Machine-learning estimates, not calculations

ML-estimated HSE06 run on monoclinic HfO2 (P21/c), Al on Hf's site next to a vacancy of Hf (remark: shallow levels aren't counted) finished: E(-1/-3) - E_VBM = 2.05 eV